formula; theory; remark; mass density [g/cm^3]
amorphous In59Te30Zn6W5 oxide; ML-r2SCAN+rVV10; a learned potential made the glass; 6.39